Formula, Space group, Case, Functional, Result
TaC, Fm-3m, "carbon diffusion via vacancies, path: the easiest", ML-r2SCAN on a learned potential's paths, migration barrier 3.81 eV
Na2HfI2Br4, I4/mmm, -, ML-r2SCAN+rVV10, electron effective mass 1.76 electron masses